ML estimates for real and hypothetical materials

ML-r²SCAN gives the (011) facet of SrIr2Si2 (#14) a workfunction of 3.06 eV.
ML-GGA-PBEsol predicts that the (010) surface of Sr8As2N3 (C2/m) has a workfunction of 2.52 eV.
ML-r²SCAN predicts that the (100) facet of Y2Co2Mn (#8) has a workfunction of 2.78 eV.
ML-r²SCAN predicts that the (101) facet of Y2ZrAl (#44) has a workfunction of 3.21 eV.
ML-r²SCAN gives the (110) facet of Ti2CuSb3 (#115) a workfunction of 4.55 eV.
ML-r²SCAN gives the (10-12) facet of Hf2Mg3N6 (#193) a workfunction of 4.04 eV.
ML-r²SCAN predicts that the (100) surface of Li4Zn2SiGe (Cmmm) has a workfunction of 3.38 eV.
ML-r2SCAN+rVV10 gives the (101) facet of Pd4Te (#114) a workfunction of 4.79 eV.
ML-r²SCAN gives the (0001) facet of SnC2Sb3 (#156) a workfunction of 4.28 eV.
ML-r²SCAN gives the (10-11) surface of YbIn2 (P6/mmm) a workfunction of 3.80 eV.
ML-GGA-PBEsol predicts that the (11-21) facet of PdGa3Bi4 (#164) has a workfunction of 4.15 eV.
ML-r²SCAN gives the (011) facet of CuTeSe (#62) a workfunction of 5.07 eV.
ML-r²SCAN gives the (131) surface of Ta3Si4 (Cmcm) a workfunction of 4.43 eV.
ML-r²SCAN gives the (10-14) facet of EuPdO2 (#166) a workfunction of 4.24 eV.
ML-r²SCAN predicts that the (001) facet of Ce2Ag4Pt2B (#123) has a workfunction of 3.56 eV.
ML-r²SCAN gives the (20-1) surface of YNpCo2Ag (Cm) a workfunction of 3.23 eV.